| crystal | space group | method | plasma frequency [eV] |
|---|---|---|---|
| YScSiGe₂ | Cmc2₁ | ML-r2SCAN+rVV10 | 3.33 |